Calculated results with some random noise added

m-hafnium oxide, Mg_Hf-W_Hf complex by approximate hybrid DFT (HSE06) -> transition level ε(-/2-) measured down from the CBM 1.13 eV
c-silicon, Se_Si-Sn_Si complex by approximate hybrid DFT (HSE06) -> transition level ε(2+/+) measured down from the CBM 0.64 eV
alpha-alumina (R-3c), Cl_O-H_i complex by approximate hybrid DFT (HSE06) (remark: at or just beyond a band edge in HSE06) -> transition level ε(0/2-) measured down from the CBM -0.46 eV
wurtzite zinc oxide (P63mc), N_O-Na_Zn complex by approximate hybrid DFT (HSE06) (remark: at or just beyond a band edge in HSE06) -> transition level ε(-/2-) measured down from the CBM -0.17 eV
cuprite cuprous oxide, Mg_Cu-N_O complex by approximate hybrid DFT (HSE06) (remark: Mg_Cu–N_O(+1) has rearranged away from the named sites; Mg_Cu–N_O(0) has rearranged away from the named sites) -> transition level ε(+/0) measured down from the CBM 1.82 eV
quartz (silica) (P3221), F_O-Sn_Si complex by approximate hybrid DFT (HSE06) -> transition level ε(+/0) measured down from the CBM 4.02 eV
monoclinic gallium oxide, Be_Ga-V_Ga complex by approximate hybrid DFT (HSE06) (remark: Be_Ga–v_Ga can rearrange into a lower defect) -> transition level ε(2-/3-) measured down from the CBM 1.31 eV
wurtzite gallium nitride (P63mc), Li_Ga-Li_Ga complex by approximate hybrid DFT (HSE06) (remark: Li_Ga–Li_Ga(-4) may not be converged) -> transition level ε(3-/4-) measured down from the CBM 0.71 eV